Surrogate-model predictions

ML-HSE06 predicts that a Fe interstitial beside Lu at a Hf site in monoclinic HfO2 in P21/c has a pair binding energy at total charge +1 of 0.69 eV. ML-estimated HSE06 predicts that scandium substituting for silicon beside substitutional chlorine on the carbon sublattice in 4H-SiC (remark: shallow levels aren't counted) has a transition level above valence band (0/-1) of 2.84 eV. ML-estimated HSE06 predicts that Ca at a site normally held by Ga adjacent to the Y_Ga substitutional defect in wurtzite GaN has an energy lowering upon pairing, Ca_Ga(0) + Y_Ga(0) → Ca_Ga–Y_Ga(0) of -0.01 eV. ML-HSE06 predicts that Sb on the Zr sublattice adjacent to Ba substituting for Zr in monoclinic ZrO2 has a binding energy (positive if they attract) (Ba_Zr(0) + Sb_Zr(+1) → Ba_Zr–Sb_Zr(+1)) of 0.52 eV. ML-predicted HSE06 predicts that the Al_i-Cr_i pair in sapphire (Al2O3) (remark: shallow levels aren't counted) has a transition level above valence band (+6/+5) of 0.8 eV. ML-predicted HSE06 predicts that substitutional F on the O sublattice next to a Nb_Si substitution in α-quartz SiO2 has a binding energy (positive if they attract) (between neutral defects) of 2.3 eV. ML-r2SCAN gives Sb(i), q = -1 in GaP in F-43m (zinc-blende) a migration barrier of 0.9 eV.